Values estimated by a neural network for possibly hypothetical materials (not first-principles results):

With ML-r2SCAN meta-GGA, we obtain for Rh₃Zn₅ (space group I4/mmm, #139) an elastic constant (C11) of 246 GPa. With ML-r2SCAN+rVV10, we obtain for As₁₅Ni₈Sn₁₆Tl (space group P6₃/mmc, #194) an elastic constant (C11) of 135 GPa. Calculations on Ag₂AlK₂Se₄ (space group P2/c, #13) with ML-r2SCAN+rVV10 yield an elastic constant (C11) of 46 GPa. Calculations on Ba₃O₉Sc₂W (space group Immm, #71) with ML-r2SCAN meta-GGA yield an elastic constant (C11) of 266 GPa. With ML-r2SCAN+rVV10, we obtain for Br₂H₄N₃O₃ (space group P4/mmm, #123) an elastic constant (C11) of 59 GPa. Calculations on ZnMgTi2S6 (space group Pmc21) with ML-r2SCAN meta-GGA yield an elastic constant (C11) of 117 GPa. Calculations on Ge₁₅Mg₁₀Pd₉V₆ (space group C2/m, #12) with ML-r2SCAN meta-GGA yield an elastic constant (C11) of 176 GPa. Calculations on AgB₃Be₃F₄O₉Sr₃ (space group R3m, #160) with ML-r2SCAN meta-GGA yield an elastic constant (C11) of 160 GPa. Calculations on FeO₆Ra₂Zr (space group Fm3̄m, #225) with ML-r2SCAN+U yield an elastic constant (C11) of 228 GPa. With ML-r2SCAN meta-GGA, we obtain for Ni₁₁PtY (space group C2/m, #12) an elastic constant (C11) of 307 GPa. Calculations on AuHoRh₄ (space group F4̄3m, #216) with ML-r2SCAN meta-GGA yield an elastic constant (C11) of 273 GPa. Calculations on Y5Co2Ge6 (space group R-3m) with ML-r2SCAN meta-GGA yield an elastic constant (C11) of 173 GPa. Calculations on Al₂IrPt₆ (space group Fm3̄m, #225) with ML-r2SCAN meta-GGA yield an elastic constant (C11) of 336 GPa. Calculations on SrMg2Zn2Ge2 (space group R-3m) with ML-r2SCAN meta-GGA yield an elastic constant (C11) of 113 GPa. Calculations on O₉Ta₅ (space group P1̄, #2) with ML-r2SCAN meta-GGA yield an elastic constant (C11) of 324 GPa. With ML-r2SCAN meta-GGA, we obtain for CsTe₂Zr₆ (space group I4/mmm, #139) an elastic constant (C11) of 111 GPa.